Machine-learning estimates for real and hypothetical materials

Calculations on monoclinic Ba3PtSb2O9 (space group C2/c, no. 15) with ML-r2SCAN+U yield a m*_DOS (electrons) of 0.75 mₑ.

With ML-r²SCAN, we obtain for orthorhombic Y3Cr2CuIn3 (space group Cmmm, no. 65) a real part of the relative permittivity at 633 nm of 0.8.